Predictions of a model fitted to DFT for known or invented materials:

crystal	space group	case	method	remark	result
MnSiF6	R-3	-	ML-r2SCAN+U and HSE06	-	total (electronic + ionic) dielectric constant 5.21
RbSr6Ga5P10	P21	(011) surface, from the bulk band edges	ML-DFT (r2SCAN)	-	IP 3.52 eV
Ga(010)/single-layer SnO	-	-	ML-r2SCAN+rVV10 with HSE06 band edges	this method failed a lab check	Schottky barrier height for electrons 1.64 eV
CaAgScSe3	Cmc21	-	ML-r2SCAN+rVV10	-	hole effective mass 0.64 m_e
Al0.125Ga0.875N/In0.125Al0.4375Ga0.4375N on In0.045Ga0.955N(0001)	-	-	ML-HSE06+SOC	this method failed a lab check	valence band offset E_v(Al₀.₁₂₅Ga₀.₈₇₅N) − E_v(In₀.₁₂₅Al₀.₄₃₇₅Ga₀.₄₃₇₅N) 0.07 eV
iridium	#194	isolated Co impurity	ML-DFT (r2SCAN)	-	heat of solution with respect to the pure elemental solute 0.01 eV
Nb₃Al₈Fe₄AgO₂₆	#9	temperature: 300	ML-DFT (r2SCAN)	-	directionally averaged lattice thermal conductivity κ_l at 300 K for a monoisotopic composition (Peierls–Boltzmann equation, r2SCAN) 4.1 W/(m K)
non-crystalline As₅₃Sb₁₃Se₃₄	-	-	ML-r2SCAN+rVV10	a learned potential made the glass	energy of formation from the elements 0.02 eV per atom
amorphous Fe78P7B7Hf8	-	-	ML-DFT (r2SCAN)	a learned potential made the glass	mass density 8.29 g/cc
FePt(100) (P4/mmm)/AgAlS₂(101) (I4̄2d) Schottky contact	-	-	ML-r2SCAN+rVV10 with HSE06 band edges	this method failed a lab check	Schottky barrier height for electrons 1.54 eV
amorphous SiO2/HfO2 with an oxide layer of 50% B and 50% Ti, at 10.9×10¹⁴ cations/cm²	-	-	ML-DFT (r2SCAN)	a learned potential made the glass; this method failed a lab check; the HfO2 is largely crystalline	gate threshold voltage shift -0.112 V
ordered Ti₀.₂₅Zr₀.₇₅V	#47	-	ML-DFT (r2SCAN)	-	predicted electronic band gap 0.00 eV
Bi₅Si₂	#71	-	ML-DFT (r2SCAN)	-	bulk modulus 39.4 GPa
Pd₂Al	#139	-	ML-DFT (r2SCAN)	-	room-temperature resistivity 4.52 μΩ cm
NiRhS	#31	-	ML-DFT (r2SCAN)	-	rigidity modulus 58 GPa
Na7Ca2La2Ga7O19	Pnma	-	ML-DFT (r2SCAN)	-	electron effective mass 0.44 m_e